compound  symmetry  functional  result
monoclinic Ga₈Te₉S₃  P2₁/c, no. 14  ML-r²SCAN+rVV10 and r²SCAN  mean longitudinal optical phonon energy 23.1 meV
rhombohedral YCrSe₃  R3̄, no. 148  ML-r²SCAN+rVV10  F_vib(200 K) 3.4 meV atom⁻¹
monoclinic CaSbPC₂S₂  C2/c, no. 15  ML-r2SCAN meta-GGA  heat capacity per unit mass at constant volume and 298 K 0.486 J/g·K
trigonal FeV₃PuCs₄Cl₁₅  P312, no. 149  ML-r²SCAN+U+rVV10 shifted to the HSE06 gap  predicted absorption onset energy minus bandgap 0.125 eV
tetragonal CaBaBr₄  P4/mmm, no. 123  ML-r²SCAN + SOC  spin-splitting energy ΔE (VB) 0.00 meV
orthorhombic Ir₂NdC₂  Fddd, no. 70  ML-r2SCAN meta-GGA  reflectivity at 450 nm 43.0 %
rhombohedral Nb₃TaTi  R3m, no. 160  ML-r2SCAN meta-GGA  volume-specific absorption cross-section σ_abs/V of a small sphere in H₂O (700–1350 nm) 3.64 μm²/μm³
tetragonal Fe₃InZn₃Ti  P4/mmm, no. 123  ML-r2SCAN meta-GGA  universal anisotropy 1.48